Formula  Space group  Theory  Hole mass [m_e]
CoIO8S2  Cc  ML-r2SCAN+U  8.1
KSnYCl6  P312  ML-r2SCAN+U+rVV10  6.3
CdIn4Sb4Se  Cm  ML-r2SCAN+rVV10  0.33
K2NaYCl6  P21/c  ML-r2SCAN+rVV10  11.1
KCd2MoCl8  P-1  ML-r2SCAN+U+rVV10  6.8
EuNaO6Ti2  Pmn2_1  ML-DFT-r2SCAN  3.9
Ga4PSe7  Pmn21  ML-r2SCAN+rVV10  3.4
CuZn(OH)3Cl  P21/m  ML-r2SCAN+U  4.4
RbPdAsSe4  P21/c  ML-r2SCAN+rVV10  2.23
F6KMnRb2  I4/m  ML-r2SCAN+U  8.6
F3La  P6_3/mmc  ML-DFT-r2SCAN  2.73
AsCrO  Pca2_1  ML-DFT-r2SCAN  0.82
F6MgZn2  P4_2/mnm  ML-DFT-r2SCAN  2.89
Cs3PO3S  P-1  ML-r2SCAN+rVV10  12.3
Be15O16Pb  P3  ML-DFT-r2SCAN  2.21
B2Ge2O19P4Ra2  Pmn2_1  ML-DFT-r2SCAN  8.6
Br4Cl3HRb8  R-3m  ML-r2SCAN+rVV10  23.3
As2BiMg3P  Pnma  ML-r2SCAN+rVV10  0.48
Pd2HfO6  F-43m  ML-DFT-r2SCAN  5.5
Ca7Ge8NiO21Se3  Pmma  ML-DFT-r2SCAN  2.31
C2H8N4O4S2  P-1  ML-r2SCAN+rVV10  4.9
Cl3In2N  C2/m  ML-DFT-r2SCAN  2.94
Ba2MgTe3  Fddd  ML-r2SCAN+rVV10  0.95
B2CrO6  I-42m  ML-r2SCAN+rVV10  3.07
CoSbO3  Pnma  ML-r2SCAN+U  1.85
Br2F4GeK2  I4/mmm  ML-r2SCAN+rVV10  2.43
CsI6KLaNa  P4/mmm  ML-r2SCAN+rVV10  1.67
As4Bi4O11S  Pbcn  ML-DFT-r2SCAN  1.95
P2Se7Ti  P2_1/c  ML-DFT-r2SCAN  2.10
CsDyS4Si  P2_12_12_1  ML-r2SCAN+rVV10  1.96
As23Ga14In7Te10Zn7  Cmc2_1  ML-r2SCAN+rVV10  0.64
BiMgS5V  P2_1/c  ML-DFT-r2SCAN  1.85